Estimated by a model fitted to DFT

At the estimated r²SCAN+rVV10 level, α-Ti2Se(100) deposited on CuAu-type NbIr(100) shows a work of separation (WoS) of 4.26 J/m². At the estimated r²SCAN+rVV10 level, I-42m V3S(110) on Fd-3m ZrMo2(111) shows a work of separation (WoS) of 4.1 J/m². At the estimated r²SCAN+rVV10 level, tetragonal Ta3B2(110) deposited on cubic RuTe2(111) (remark: this method failed a lab check: work of separation) shows a work of separation (WoS) of 3.12 J/m². According to estimated r²SCAN+rVV10, tetragonal GeO2(100) deposited on PbFCl-type LaSF(001) has a work of separation (WoS) of 0.29 J/m². At the estimated r²SCAN+rVV10 level, I4/mcm Mo5Ge3(101) on Pcca BiGaO3(001) (remark: this method failed a lab check: work of separation) shows a work of separation (WoS) of 1.75 J/m². At the estimated r²SCAN+rVV10 level, hexagonal VB2(10-11) deposited on tetragonal TiAl(110) shows a work of separation (WoS) of 3.66 J/m². According to estimated r²SCAN+rVV10, face-centered cubic Al(110) deposited on tetragonal CaHI(001) (remark: this method failed a lab check: work of separation) has a work of separation (WoS) of 0.24 J/m². At the estimated r²SCAN+rVV10 level, the Be(0001)/Nb2O5(100) (B-type pentoxide type) interface (remark: this method failed a lab check: a work of adhesion's change between two substrates) shows an interfacial cleavage energy of 1.23 J/m². At the estimated r²SCAN+rVV10 level, I4/mcm Hf2Si(101) on P-1 HfZrO4(101) [baddeleyite (-101)] (remark: this method failed a lab check: work of separation) shows a work of separation (WoS) of 1.97 J/m². According to estimated r²SCAN+rVV10, the Zr(0001)/Ti2N(110) (anti-rutile type) interface (remark: this method has passed no lab check, and failed one on pairs that react) has an interfacial cleavage energy of 3.52 J/m². At the estimated r²SCAN+rVV10 level, hexagonal V2AlC(0001) deposited on monoclinic SrBi2O4(100) (remark: this method failed a lab check: work of separation) shows a work of separation (WoS) of 1.78 J/m². At the estimated r²SCAN+rVV10 level, orthorhombic Cu3Sn(001) deposited on body-centered cubic Li(100) shows a work of separation (WoS) of 1.81 J/m². At the estimated r²SCAN+rVV10 level, half-Heusler TmNiSb(110) deposited on orthorhombic BaCu2S2(100) shows a work of separation (WoS) of 1.91 J/m². At the estimated r²SCAN+rVV10 level, cubic LaAlO3(110) deposited on orthorhombic Sb2S3(101) shows a work of separation (WoS) of 0.74 J/m². According to estimated r²SCAN+rVV10, tetragonal Hf2Si(211) deposited on cubic GaN(110) (remark: this method failed a lab check: work of separation) has a work of separation (WoS) of 2.82 J/m². According to estimated r²SCAN+rVV10, hexagonal NbN(10-11) deposited on L12-ordered CuAu3(110) has a work of separation (WoS) of 3.25 J/m². According to estimated r²SCAN+rVV10, hexagonal Ru(0001) deposited on tetragonal Sr4P2O(101) (remark: this method failed a lab check: work of separation) has a work of separation (WoS) of 2.05 J/m². According to estimated r²SCAN+rVV10, hexagonal WC(11-20) deposited on cubic LuMg(110) has a work of separation (WoS) of 4.09 J/m². According to estimated r²SCAN+rVV10, TiN(001) on YB2(10−11) (aluminium diboride structure) (remark: this method has passed no lab check, and failed one on pairs that react) has an interfacial cleavage energy of 2.04 J/m². According to estimated r²SCAN+rVV10, cubic ZrO2(110) deposited on tetragonal LaCuOSe(102) has a work of separation (WoS) of 1.22 J/m². According to estimated r²SCAN+rVV10, orthorhombic Nb5B6(010) deposited on β-Ta2N(10-10) has a work of separation (WoS) of 4.29 J/m². According to estimated r²SCAN+rVV10, Fm-3m NdTe(100) on Pm-3m MgAu(110) has a work of separation (WoS) of 1 J/m². At the estimated r²SCAN+rVV10 level, cubic ScS(100) deposited on orthorhombic Y3TaO7(010) (remark: this method failed a lab check: work of separation) shows a work of separation (WoS) of 0.91 J/m². According to estimated r²SCAN+rVV10, orthorhombic Cu2GeTe3(101) deposited on A15 Nb3Au(111) has a work of separation (WoS) of 3.2 J/m².